| formula | theory | remark | result |
|---|---|---|---|
| cobalt-bismuth-phosphorus glass (64 at.% Co, 16 at.% Bi and 20 at.% P) | ML-DFT (r2SCAN) | a learned potential made the glass; the modulus is about 15% above a fully relaxed glass's | elastic modulus 100 GPa |
| Si₂N₂O (110) [Cmc2₁] on a MoTe₂ (0001) [P6₃/mmc] substrate, fit 2 | ML-r2SCAN+rVV10 with HSE06 band edges | - | Ev(Si₂N₂O) - Ev(MoTe₂) -1.79 eV |